Machine-learning estimates, not calculations

monoclinic HfO2 (P21/c), one Ba atom in place of a host Hf atom adjacent to the Hf vacancy / surrogate HSE06 (remark: shallow levels aren't counted) / transition level for -2/-4 relative to the VBM: 2.4 eV
4H-SiC, antimony replacing a carbon atom beside substitutional iron on the carbon sublattice / surrogate HSE06 (remark: shallow levels aren't counted) / position of the +3/+2 level above the VBM: 0.38 eV